Estimates for ideal, clean interfaces

Calculations on MgAg(110) on top of TeO₂(100) with ML-estimated r²SCAN+rVV10 (remark: this method failed a lab check: work of separation) yield a work per unit area to separate the interface into two free surfaces of 1.96 J m⁻².

Calculations on TiRu(100) on top of Nb₃Pt(111) with ML-estimated r²SCAN+rVV10 yield a work per unit area to separate the interface into two free surfaces of 4.75 J m⁻².

With ML-estimated r²SCAN+rVV10, we obtain for ThNi₂(0001) on top of NbIr(100) a work per unit area to separate the interface into two free surfaces of 4.81 J m⁻².

With ML-estimated r²SCAN+rVV10, we obtain for the interface between Rh(001) and MgO(110) (remark: this method failed a lab check: a work of adhesion's change between two substrates) a reversible work per unit area to separate the interface into two free surfaces of 2.12 J m⁻².

With ML-estimated r²SCAN+rVV10, we obtain for FeSn(0001) on top of BeO(112̄0) (remark: this method failed a lab check: work of separation) a work per unit area to separate the interface into two free surfaces of 0.76 J m⁻².

With ML-estimated r²SCAN+rVV10, we obtain for SrTl(111) on top of ZnAl₂O₄(111) (remark: this method failed a lab check: work of separation) a work per unit area to separate the interface into two free surfaces of 2.69 J m⁻².

Calculations on TiSi₂(010) (Cmcm) on top of RbO(013) with ML-estimated r²SCAN+rVV10 (remark: this method failed a lab check: work of separation) yield a work per unit area to separate the interface into two free surfaces of 0.43 J m⁻².

With ML-estimated r²SCAN+rVV10, we obtain for SrAgP(0001) on top of MgTiO₃(0001) a work per unit area to separate the interface into two free surfaces of 1.52 J m⁻².

Calculations on Zr(0001) on N-ended Ti3AlN(111) (antiperovskite structure) with ML-estimated r²SCAN+rVV10 (remark: this method has passed no lab check, and failed one on pairs that react) yield a reversible work per unit area to separate the interface into two free surfaces of 4.08 J m⁻².

Calculations on I4/mcm W5Si3(110) on Fm-3m SrO(100) with ML-estimated r²SCAN+rVV10 (remark: this method failed a lab check: work of separation) yield a work per unit area to separate the interface into two free surfaces of 1.13 J m⁻².

With ML-estimated r²SCAN+rVV10, we obtain for P63/mmc PtSn(10-11) on Fm-3m SrSe(100) (remark: this method failed a lab check: work of separation) a work per unit area to separate the interface into two free surfaces of 1.11 J m⁻².

Calculations on LiF(100) on top of ZnAl₂O₄(110) with ML-estimated r²SCAN+rVV10 yield a work per unit area to separate the interface into two free surfaces of 0.68 J m⁻².

With ML-estimated r²SCAN+rVV10, we obtain for tetragonal HfO₂(100) on top of monoclinic HfZrO₄(001) [ferroelectric hafnia (100)] a work per unit area to separate the interface into two free surfaces of 2.2 J m⁻².

With ML-estimated r²SCAN+rVV10, we obtain for TiAl₃(001) on top of WB(112) a work per unit area to separate the interface into two free surfaces of 4.2 J m⁻².

Calculations on NbAs(001) on top of TiAl₃(101) with ML-estimated r²SCAN+rVV10 yield a work per unit area to separate the interface into two free surfaces of 4.31 J m⁻².

Calculations on ZrSi₂(010) on top of BaSnF₆(101̄0) with ML-estimated r²SCAN+rVV10 (remark: this method failed a lab check: work of separation) yield a work per unit area to separate the interface into two free surfaces of 2.24 J m⁻².

With ML-estimated r²SCAN+rVV10, we obtain for P63/mcm Nb5N6(0001) on F-43m ZrCoBi(100) (remark: this method failed a lab check: work of separation) a work per unit area to separate the interface into two free surfaces of 2.08 J m⁻².

With ML-estimated r²SCAN+rVV10, we obtain for Ta₃AlC₂(0001) on top of AlN(0001)A (remark: this method failed a lab check: work of separation) a work per unit area to separate the interface into two free surfaces of 4.37 J m⁻².

With ML-estimated r²SCAN+rVV10, we obtain for AuSn₄(001) on top of ScPt(110) a work per unit area to separate the interface into two free surfaces of 1.67 J m⁻².

Calculations on I-42d CuInSe2(110) on R-3m NaHoS2(10-14) with ML-estimated r²SCAN+rVV10 yield a work per unit area to separate the interface into two free surfaces of 0.54 J m⁻².

Calculations on Ni₃Sn₄(100) on top of AlF₃(011̄2) with ML-estimated r²SCAN+rVV10 (remark: this method failed a lab check: work of separation) yield a work per unit area to separate the interface into two free surfaces of 0.5 J m⁻².

Calculations on β-W(100) on top of ZrGeO₄(001) with ML-estimated r²SCAN+rVV10 (remark: this method failed a lab check: work of separation) yield a work per unit area to separate the interface into two free surfaces of 2.42 J m⁻².

Calculations on I4/mcm CoSn2(110) on R-3m Ti8C5(0001) with ML-estimated r²SCAN+rVV10 yield a work per unit area to separate the interface into two free surfaces of 3.49 J m⁻².

With ML-estimated r²SCAN+rVV10, we obtain for CaGeN₂(001) on top of NaYS₂(101̄4) a work per unit area to separate the interface into two free surfaces of 1.46 J m⁻².

Calculations on P6/mmm LaCu2(10-11) on P21/m Pt6Si5(001) with ML-estimated r²SCAN+rVV10 yield a work per unit area to separate the interface into two free surfaces of 2.86 J m⁻².

Calculations on Nb₃Se₄(112̄0) on top of β-W(100) with ML-estimated r²SCAN+rVV10 yield a work per unit area to separate the interface into two free surfaces of 2.57 J m⁻².

Calculations on the interface between Ag(111) and B-terminated MgB₂(101̄4) with ML-estimated r²SCAN+rVV10 (remark: this method has passed no lab check, and failed one on pairs that react) yield a reversible work per unit area to separate the interface into two free surfaces of 1.77 J m⁻².

Calculations on Tl(0001) on top of BaNb₄O₆(001) with ML-estimated r²SCAN+rVV10 yield a work per unit area to separate the interface into two free surfaces of 0.85 J m⁻².

Calculations on TiC(100) on top of Rh(100) with ML-estimated r²SCAN+rVV10 yield a work per unit area to separate the interface into two free surfaces of 3.46 J m⁻².

With ML-estimated r²SCAN+rVV10, we obtain for Pnma MgB4(001) on Fm-3m SrS(100) a work per unit area to separate the interface into two free surfaces of 0.91 J m⁻².

Calculations on ZrRh₃(100) on top of PtGeSe(010) with ML-estimated r²SCAN+rVV10 (remark: this method failed a lab check: work of separation) yield a work per unit area to separate the interface into two free surfaces of 2.56 J m⁻².

Calculations on PdHg(101) on top of CsN₃(110) with ML-estimated r²SCAN+rVV10 (remark: this method failed a lab check: work of separation) yield a work per unit area to separate the interface into two free surfaces of 0.2 J m⁻².